Estimated by a model fitted to DFT

InGaZnO4 in P2/m, Si_O-Co_i complex, an ordered alloy
functional: surrogate HSE06
remark: shallow levels aren't counted
ε(+8/+6) above the valence band maximum: 0.7 eV

zinc-blende GaP, nearest-neighbour pair of the C-on-P substitution and an extra O atom between lattice sites
functional: estimated HSE06
E_B (neutral): 0.46 eV

HfZrO4 in Pc, Ge atom occupying a Hf site next to an extra, interstitial O atom, an ordered alloy
functional: surrogate HSE06
remark: shallow levels aren't counted
transition level above valence band (0/-2): 2.32 eV

α-Al2O3, complex of Be in place of one Al atom and an O_i interstitial
functional: estimated HSE06
remark: shallow levels aren't counted
position of the 0/-1 level above the VBM: 2.12 eV

rock-salt MgO, C_O-Ga_Mg pair
functional: surrogate HSE06
binding energy of the +1 complex: 0.73 eV

monoclinic HfO2, F occupying one O site paired with Na substituting for Hf at nearest-neighbour distance
functional: ML-estimated HSE06
binding energy (positive if they attract) (F_O(+1) + Na_Hf(+1) → F_O–Na_Hf(+2)): 0.27 eV

4H-SiC in P63mc, C at a Si site paired with Nb at a C site
functional: estimated HSE06
binding energy (positive if they attract) (C_Si(0) + Nb_C(-1) → C_Si–Nb_C(-1)): 2.38 eV

rutile SnO2 in P42/mnm, Ge_Sn substitutional defect next to one H atom in an interstitial position
functional: ML-estimated HSE06
binding energy when E_F lies at the valence band's top: -0.09 eV

quartz (SiO2) in P3221, nearest-neighbour pair of Se substituting for O and Mg at a site normally held by Si
functional: ML-estimated HSE06
remark: shallow levels aren't counted
0/-1 level relative to the VBM: 4 eV

GeO2, Cu in interstitial configuration carrying total charge 0, α-quartz
functional: estimated HSE06
migration barrier: 0.23 eV

monoclinic Ga2O3, interstitial N next to the Ga_O substitutional defect
functional: surrogate HSE06
remark: shallow levels aren't counted
ε(-1/-2) − E_V: 3.92 eV

InP in F-43m, K on interstitial sites [+1], zinc-blende
functional: ML-r2SCAN
energy barrier for diffusion (excluding formation): 1.14 eV

rhombohedral LaAlO3, Ag on La's site next to Lu on Al's site
functional: ML-predicted HSE06
remark: shallow levels aren't counted
-1/-2 thermodynamic level (from VBM): 1.21 eV

hexagonal BN, 1NN complex of a single As atom replacing N with As substituting for N
functional: estimated HSE06
remark: shallow levels aren't counted
transition level above valence band (+1/0): 1.85 eV

Y2O3 in Ia-3, interstitial Hf atoms with charge +2, bixbyite
functional: ML-predicted r2SCAN
diffusion barrier: 2.03 eV

hexagonal La2O3, single O interstitial next to the Li_La substitutional defect
functional: ML-predicted HSE06
remark: shallow levels aren't counted
thermodynamic 0/-2 level above the valence band: 1.53 eV

monoclinic ZrO2, Sr on the Zr site paired with a W atom occupying a Zr site
functional: ML-estimated HSE06
remark: shallow levels aren't counted
ε(-1/-2) referenced to the valence band edge: 3.97 eV

BeO in P63mc, Hf migration by the vacancy mechanism, wurtzite, on Be's site, paired with a vacancy of Be, charge 0
functional: estimated HSE06
migration energy: 2.43 eV

fluorite CeO2, Fe_Ce-K_i complex
functional: ML-predicted HSE06
binding energy of the neutral pair: 2.63 eV

Si in Fd-3m, vacancy-mediated fluorine diffusion, diamond-cubic, on Si's site, paired with a vacancy of Si, charge -1
functional: estimated r2SCAN
kinetic barrier to long-range diffusion: 1.87 eV

C in Fd-3m, nearest-neighbor pair of Au substituting for C and As replacing a C atom
functional: ML-HSE06
binding energy of the 0 complex: 2.85 eV

wurtzite AlN, nearest-neighbor pair of magnesium at an aluminum site and barium substituting for aluminum
functional: estimated HSE06
binding energy for all-neutral constituents: 1.15 eV

rock-salt TiN, substitutional Cu on the N sublattice diffusing with a N vacancy
functional: ML-predicted r2SCAN
migration barrier: 3.28 eV

wurtzite GaN, C_Ga-P_Ga pair
functional: ML-HSE06
remark: shallow levels aren't counted
transition level above valence band (+3/+1): 2.26 eV

AlAs in F-43m, Br migration by the vacancy mechanism, zinc-blende, on As's site, paired with a vacancy of As, charge +3
functional: surrogate r2SCAN
long-range migration barrier: 2.45 eV

zircon, ZrSiO4, substitutional Al on the Zr site and Cl on the O sublattice side by side
functional: ML-HSE06
complex binding energy with E_F at the valence band's top: 0.96 eV

zinc-blende SiGe, C on Si's site next to O on Ge's site, an ordered alloy
functional: estimated HSE06
fixed-charge binding energy (q = +1): 0.84 eV

Si2N2O in Cmc21, single W atom replacing Si adjacent to an extra C atom between lattice sites
functional: ML-HSE06
association energy for W_Si(0) + C_i(-1) → W_Si–C_i(-1): 2.1 eV

bixbyite In2O3 in Ia-3, Cu-on-In substitution in the first coordination shell of one Cr atom in an interstitial position
functional: ML-predicted HSE06
remark: shallow levels aren't counted
+1/0 level below the conduction band minimum: 0.53 eV

β-Si3N4, single Li interstitial immediately neighbouring the Zr-on-Si substitution
functional: ML-HSE06
remark: shallow levels aren't counted
transition level above valence band (-1/-2): 5.5 eV

zinc-blende ZnSe, Sb on Zn moving with a neighbouring V_Zn [+1]
functional: surrogate HSE06
energy barrier for diffusion (excluding formation): 1.84 eV

2H-WS2 in P63/mmc, one Sr atom in place of a host W atom adjacent to substitutional Ta on the W site
functional: ML-estimated HSE06
binding energy when E_F lies at mid-gap: -0.22 eV